Formula  Symmetry  Case  Theory  Result
CrAsS3  Pnma, orthorhombic  (001)-oriented surface, from the bulk band edges  ML-HSE  ionization potential 6.0 eV
AlYBr6  P-1, triclinic  -  ML-HSE  predicted band gap 4.6 eV